Machine-learning estimates (not calculations)

ML-HSE06 run on Sr₂Nb₆O₁₅(PoO₃)₂ in No. 12 finished: electronic dielectric constant = 4.86